Surrogate-model predictions

ML-predicted r2SCAN predicts that the +2 state of W_i in bixbyite In2O3 has an energy barrier for diffusion (excluding formation) of 1.83 eV.
ML-HSE06 predicts that Si on N's site next to Ti on Ga's site in wurtzite GaN in P63mc (remark: shallow levels aren't counted) has a +2/+1 charge-state transition energy above the VBM of 0.63 eV.
ML-HSE06 predicts that a nearest-neighbor pair of a vacancy on the O site and substitutional Te on the O sublattice in monoclinic ZrO2 has a stabilization energy of the pair in Te_O(0) + v_O(+1) → Te_O–v_O(+1) of 1.13 eV.
ML-estimated HSE06 predicts that Ti at a Si site paired with a Li atom at an interstitial site in 4H-SiC (remark: shallow levels aren't counted) has a transition level above valence band (+1/0) of 2.36 eV.
ML-predicted HSE06 gives the Li_i defect next to one Cr atom in an interstitial position in In0.5Ga0.5As, with In and Ga in alternate (001) planes (the real alloy is mostly random) (remark: shallow levels aren't counted) an energy of the +1/0 transition below the conduction band bottom of 0.05 eV.
ML-predicted HSE06 gives a nearest-neighbor pair of Se replacing an O atom and a Ge_Ti substitution in rutile TiO2 in P42/mnm a defect-pair binding energy for Ge_Ti(0) + Se_O(+4) → Ge_Ti–Se_O(+4) of 0.26 eV.
estimated HSE06 predicts that a nearest-neighbor pair of a Sn_Al substitution and N replacing an O atom in α-Al2O3 has a binding energy (attraction positive) for N_O(0) + Sn_Al(+1) → N_O–Sn_Al(+1) of 0.31 eV.
ML-estimated HSE06 predicts that an interstitial Li atom next to the Te_Si substitutional defect in c-Si has a binding energy (positive if they attract) (Fermi level at the conduction band's bottom) of 0.43 eV.